| Formula | Symmetry | Case | Method | Median phonon MFP for thermal transport [nm] |
|---|---|---|---|---|
| BaMnGe₂O₆ | C2/c, #15 | absolute temperature 300 K | ML-r²SCAN+U | 30 |
| CoP₂O₄ | P4₂/m, #84 | absolute temperature 300 K | ML-r²SCAN+U | 27 |
| Ba₇Ca₄Si₁₅P₄ | P2₁/c, #14 | absolute temperature 300 K | ML-r²SCAN+rVV10 | 39 |
| langasite-type CTAS | - | absolute temperature 300 K | ML-DFT-r2SCAN | 2.0 |
| ordered Na₀.₅Li₀.₅SnN | Pmc2₁, #26 | absolute temperature 300 K | ML-DFT-r2SCAN | 43 |
| Mo₂B₂O₉ | C2, #5 | absolute temperature 300 K | ML-DFT-r2SCAN | 15 |
| CaVO₃Cl | Pnma, #62 | absolute temperature 300 K | ML-DFT-r2SCAN | 3.4 |
| ScCTeO₅ | Pbca, #61 | absolute temperature 300 K | ML-DFT-r2SCAN | 26 |
| In₆B₄Sb₃As₄P₃ | P1, #1 | absolute temperature 300 K | ML-r²SCAN+rVV10 | 205 |
| CsSnPS₄ | Pnma, #62 | absolute temperature 300 K | ML-r²SCAN+rVV10 | 7 |
| Mg₂BiGa₃O₈ | R3m, #160 | absolute temperature 300 K | ML-DFT-r2SCAN | 67 |
| Li₄SnS₄ (lithium orthothiostannate) | P4̄2₁c, #114 | absolute temperature 300 K | ML-DFT-r2SCAN | 30 |
| SrZnGe₂N₄ | I4̄, #82 | absolute temperature 300 K | ML-DFT-r2SCAN | 53 |
| LaNbBi₆Br₂O₁₂ | P4/nmm, #129 | absolute temperature 300 K | ML-DFT-r2SCAN | 12 |
| Y₂Se₂Te | R3m, #160 | absolute temperature 300 K | ML-r²SCAN+rVV10 | 27 |
| Ba₄TbO(BO₃)₃ | Cm, #8 | absolute temperature 300 K | ML-DFT-r2SCAN | 7 |
| M-ytterbium tantalate | - | absolute temperature 300 K | ML-DFT-r2SCAN | 24 |
| Si₆Te₃As₂Se₆ | C2/c, #15 | absolute temperature 300 K | ML-r²SCAN+rVV10 | 23 |
| BaAl₄As₄Se | R3m, #160 | absolute temperature 300 K | ML-r²SCAN+rVV10 | 24 |
| SrAs₂O₆ | P3̄1m, #162 | absolute temperature 300 K | ML-DFT-r2SCAN | 31 |
| Ba2Sr4Al6Te14S3O12 | I-43m | at 300 K | ML-DFT-r2SCAN | 10 |
| La₂SiO₄S | Pbcm, #57 | absolute temperature 300 K | ML-DFT-r2SCAN | 12 |
| ZrRuBeSi | F-43m | at 300 K | ML-DFT-r2SCAN | 14 |
| ordered Sn₀.₅Ge₀.₅B₄O₇ | P4̄2₁m, #113 | absolute temperature 300 K | ML-r²SCAN+U | 19 |
| HgMn3Br8 | R-3m | at 300 K | ML-r²SCAN+U+rVV10 | 19 |
| InFeReO6 | P-31c | at 300 K | ML-r²SCAN+U | 38 |
| CaV₂As₂N₁₀ | C2/m, #12 | absolute temperature 300 K | ML-r²SCAN+U | 21 |
| MnPb3F8 | Pm-3m | at 300 K | ML-DFT-r2SCAN | 6 |
| Nb₂Zn₂GeP₂O₁₄ | C2/m, #12 | absolute temperature 300 K | ML-DFT-r2SCAN | 15 |
| Sr₂SnTeSe₂S | P1, #1 | absolute temperature 300 K | ML-r²SCAN+rVV10 | 9 |
| SrHfV₂O₈ | C2/m, #12 | absolute temperature 300 K | ML-DFT-r2SCAN | 4 |
| Ca₃Sc₂WO₉ | P6₃mc, #186 | absolute temperature 300 K | ML-DFT-r2SCAN | 16 |